Estimated by a model fitted to DFT

When a film of Mg (0001) [P63/mmc] on YSF (0001) [P63/mmc] is calculated with ML-r2SCAN+rVV10 (remark: this method failed a lab check: work of separation), the interface separation energy is 0.54 J/m2.

When a film of ScPt (110) [Pm-3m] on BN (0001) [P63/mmc] is calculated with ML-r2SCAN+rVV10 (remark: this method failed a lab check: work of separation), the interface separation energy is 0.36 J/m2.

We ran ML-r2SCAN+rVV10 on P63/mmc NbSe2(0001) on P6/mmm MgB2(10-11) and found that its interface separation energy is 1.2 J/m2.

We ran ML-r2SCAN+rVV10 on a film of V3Si (100) [Pm-3n] on TaC (100) [Fm-3m] and found that its interface separation energy is 3.93 J/m2.